| Compound | Space group | Method | abs. cross section per particle volume (small sphere in water, 400–700 nm) [μm²/μm³] |
|---|---|---|---|
| tetragonal Ni4PtGe2 | P4/mmm | ML-DFT-r2SCAN | 16.5 |
| hexagonal Hf3ScPd20Pt6 | P63mc | ML-DFT-r2SCAN | 13.8 |
| PrDy7TlHg7 | Cm | ML-DFT-r2SCAN | 16.8 |
| monoclinic LaIn4 | C2/m | ML-DFT-r2SCAN | 11.2 |
| Si2Zn3InAl4 | P-4m2 | ML-DFT-r2SCAN | 5.77 |
| Sc2TiZnC | P4/mmm | ML-DFT-r2SCAN | 13.7 |
| Sr3Au2Zr7 | R-3m | ML-DFT-r2SCAN | 19.6 |
| monoclinic ZnTl3Ga2 | C2/m | ML-DFT-r2SCAN | 7.78 |
| triclinic NbOsRh5W | P-1 | ML-DFT-r2SCAN | 7.20 |
| tetragonal LaIr2Zr9 | P4/mcc | ML-DFT-r2SCAN | 14.8 |
| ZrNiAuAl | P-3m1 | ML-DFT-r2SCAN | 10.6 |
| trigonal BaLaPd2Zn2 | P-3m1 | ML-DFT-r2SCAN | 26.0 |
| cubic Sc4C3N | Pm-3m | ML-DFT-r2SCAN | 22.5 |
| cubic YNiAuIn | F-43m | ML-DFT-r2SCAN | 27.4 |
| orthorhombic Sc6Pd2In | Immm | ML-DFT-r2SCAN | 21.9 |
| trigonal Ta10Ge6B | P-31m | ML-DFT-r2SCAN | 13.3 |
| orthorhombic Mn3Co3CuNiRh8 | Cmcm | ML-DFT-r2SCAN | 11.4 |
| monoclinic YPdGa3 | P21/m | ML-DFT-r2SCAN | 14.0 |
| Co2Ni8Pd | C2/m | ML-DFT-r2SCAN | 13.0 |
| U3In4Pd3Pt13 | P2/c | ML-DFT-r2SCAN | 14.2 |
| monoclinic Ho6SbAs5 | C2/m | ML-DFT-r2SCAN | 11.9 |
| monoclinic CaLa3Nb6Cr2In2 | C2/m | ML-DFT-r2SCAN | 13.6 |
| orthorhombic Ti3CrIr2 | Cmmm | ML-DFT-r2SCAN | 9.2 |
| monoclinic MnCo10Al9 | P21/m | ML-DFT-r2SCAN | 16.2 |
| tetragonal Nb2VIr9 | P4/mmm | ML-DFT-r2SCAN | 5.84 |
| tetragonal CaCu2GeSi | I4mm | ML-DFT-r2SCAN | 18.0 |
| tetragonal SrCa2YCo | P4/mmm | ML-DFT-r2SCAN | 32.2 |
| tetragonal TeAg6Al | P4/mmm | ML-DFT-r2SCAN | 21.9 |
| tetragonal HfCu2Si2 | I4/mmm | ML-DFT-r2SCAN | 12.8 |
| PtPdZn2 | P4/mmm | ML-DFT-r2SCAN | 21.6 |
| tetragonal Zr3Si | I4/mmm | ML-DFT-r2SCAN | 13.4 |
| tetragonal LaRhCuAlSn | P4/nmm | ML-DFT-r2SCAN | 21.3 |